Formula & Symmetry & Functional & Shear modulus [GPa] \\
\hline
Lu2Mn4Ni3O13 & P21 & ML-r²SCAN+rVV10 & 83 \\